CsP4N7 (Pnma), at 300 K by ML-r²SCAN => % of heat-carrying phonon scattering from 4ph processes 5.46
Na4Al3Si3O12Cl (#218), 300 K by ML-r²SCAN => frequency below which phonons contribute 50% of κ_L 44.9 cm^-1